Within ML-r²SCAN+rVV10 with HSE06 band edges, Al(001) on LiCl(001) (rock salt structure) is found to have an n-type barrier height of 4.10 eV. the Ge₀.₃₇₅Si₀.₆₂₅/Zn₀.₃₇₅Cd₀.₂₅Mg₀.₃₇₅S interface grown on Si₀.₅₃₁₂₅Ge₀.₄₆₈₇₅(001) was studied in ML-HSE06 with spin–orbit coupling (remark: this method failed a lab check), where its hole barrier from Si₀.₆₂₅Ge₀.₃₇₅ into Zn₀.₃₇₅Cd₀.₂₅Mg₀.₃₇₅S equals 1.88 eV. Within ML-DFT-r2SCAN, the Ca-Cd-Hg-Bi compound Ca₃₂Cd₃Hg₂₁Bi₈ [C2, No. 5] is found to have a bulk modulus K of 37.0 GPa. AgIn₅S₉Se₂ [P6₃/mmc, No. 194] (temperature: 300) was studied in ML-r²SCAN+rVV10, where its mean κ_lat at room temperature with no phonon–isotope scattering (r2SCAN phonon BTE) equals 1.28 W m⁻¹ K⁻¹. Within ML-DFT-HSE06, amorphous Ge55Y26Al19 oxynitride with 31% N (remark: a learned potential made the glass) is found to have an estimated band gap including tail states of 3.87 eV. Within ML-r²SCAN+rVV10, Immm Ti3B4(001) on Fm-3m BaF2(110) (remark: this method failed a lab check) is found to have an ideal work of separation of 0.73 J m-2. Within ML-r²SCAN+rVV10 with HSE06 band edges, CuZn (110)/single-layer PtTe₂ (remark: this method failed a lab check) is found to have an n-type barrier height of 0.75 eV. Within ML-DFT-r2SCAN, AlB2-type B₂Ca (213̄1) is found to have an electron work function of 2.64 eV. Within ML-r²SCAN on a learned potential's paths, migration of the magnesium interstitial in Mg-Al compound Mg₅Al₂ [Ibam, No. 72] (path: the easiest) is found to have an activation energy for migration of 0.10 eV. Within ML-r²SCAN+rVV10, Mg₂₄P₇PdTe₃₂ [Cmm2, No. 35] is found to have a G-modulus of 13.3 GPa. fcc Au (100) on α-ThSiO₄ (110) was studied in ML-r²SCAN+rVV10 (remark: this method failed a lab check), where its ideal work of separation equals 0.67 J m-2. Tl₃FeI₅ (thallium iron iodide) [Ibam, No. 72] was studied in ML-r²SCAN+U+rVV10, where its hole effective mass mp* equals 2.73 m_e.